Surrogate-model predictions

1. α-Al2O3, complex of Mg replacing an Al atom and a Se atom occupying an O site: ML-estimated HSE06 binding energy of the +2 complex 1.8 eV
2. zinc-blende GaP, V_P vacancy beside In on the Ga site: ML-predicted HSE06 association energy for In_Ga(0) + v_P(-2) → In_Ga–v_P(-2) 0.73 eV
3. 4H-SiC, complex of Se substituting for C and one N atom in place of a host C atom at nearest-neighbour separation: ML-HSE06 energy released by the reaction N_C(+1) + Se_C(+2) → N_C–Se_C(+3) -0.84 eV
4. rhombohedral perovskite LaAlO3, Sc occupying one Al site and an interstitial Fe atom side by side: surrogate HSE06 charge-neutral pair binding energy 0.29 eV
5. alpha-quartz GeO2 in P3121, nearest-neighbor pair of an Y_Ge substitution and tantalum at a germanium site: ML-HSE06 neutral complex dissociation energy 4.34 eV
6. silicon, As on Si's site next to Mg on Si's site: surrogate HSE06 binding energy (positive if they attract) (As_Si(+1) + Mg_Si(-1) → As_Si–Mg_Si(0)) 1.16 eV
7. InGaZnO4 in P2/m, W occupying one In site immediately neighbouring a single La atom replacing Ga, an ordered alloy: ML-predicted HSE06 binding energy (positive if they attract) (La_Ga(0) + W_In(+3) → La_Ga–W_In(+3)) 0.21 eV
8. fluorite CeO2, Sn on Ce's site next to interstitial H: estimated HSE06 binding energy (positive if they attract) (Sn_Ce(-1) + H_i(0) → Sn_Ce–H_i(-1)) 0.6 eV
9. tungstenite (WS2) in P63/mmc, N-on-S substitution with the Te_S substitutional defect as its nearest neighbour: estimated HSE06 energy lowering upon pairing, N_S(0) + Te_S(0) → N_S–Te_S(0) 0.18 eV
10. wurtzite AlN, Nb_Al-Si_Al pair: surrogate HSE06 association energy for Nb_Al(-2) + Si_Al(+1) → Nb_Al–Si_Al(-1) 1.37 eV
11. wurtzite ZnO in P63mc, single F atom replacing O adjacent to Fe on the Zn sublattice: surrogate HSE06 binding energy (positive if they attract) (between neutral defects) 0.08 eV
12. hafnon, HfSiO4, Fe_Si-P_Si pair: surrogate HSE06 binding energy of the pair in charge state -3 -0.1 eV
13. bixbyite Sc2O3, single Ti atom replacing Sc paired with a single Te atom replacing O at nearest-neighbour distance: surrogate HSE06 pair binding energy at total charge 0 0.8 eV
14. cubic Y2O3, Cl on O's site next to In on Y's site: ML-predicted HSE06 neutral binding energy 0.97 eV
15. bixbyite In2O3, S substituting for O beside substitutional Mg on the In sublattice: ML-predicted HSE06 binding energy (positive if they attract) (between neutral defects) 1.2 eV
16. α-Ge, Mn_i-O_i pair: ML-predicted HSE06 reaction energy gain for Mn_i(+1) + O_i(0) → Mn_i–O_i(+1) 0.68 eV
17. β-Ga2O3, extra, interstitial Mn atom beside substitutional Mg on the Ga sublattice: estimated HSE06 binding energy (positive if they attract) (Mg_Ga(-1) + Mn_i(0) → Mg_Ga–Mn_i(-1)) 0.2 eV
18. monoclinic ZrO2, nearest-neighbour pair of W substituting for Zr and Ti on the Zr sublattice: ML-HSE06 fixed-charge binding energy (q = +2) 0.25 eV
19. hexagonal La2O3 in P-3m1, Si at a site normally held by La immediately neighbouring C at a site normally held by O: ML-estimated HSE06 energy gain upon C_O(+2) + Si_La(+1) → C_O–Si_La(+3) 1.89 eV
20. m-HfO2, P_O-Cu_i pair: estimated HSE06 binding energy (positive if they attract) (P_O(-1) + Cu_i(-1) → P_O–Cu_i(-2)) 0.7 eV
21. C in Fd-3m, O on C's site next to vanadium (V, which isn't a vacancy) on C's site: estimated HSE06 binding energy (positive if they attract) (O_C(0) + vanadium_C(+1) → O_C–vanadium_C(+1)) 3.79 eV
22. wurtzite BeO, nearest-neighbor pair of a zirconium atom occupying a beryllium site and silicon substituting for beryllium: ML-HSE06 Fermi-level-dependent binding energy at mid-gap -2.08 eV
23. zinc-blende CdTe, interstitial Be next to interstitial Te: estimated HSE06 pair binding energy (Be_i(0) + Te_i(0) → Be_i–Te_i(0)) 0.64 eV
24. rutile SnO2 in P42/mnm, Cl_O-N_i complex: ML-predicted HSE06 binding energy of the neutral pair 1.04 eV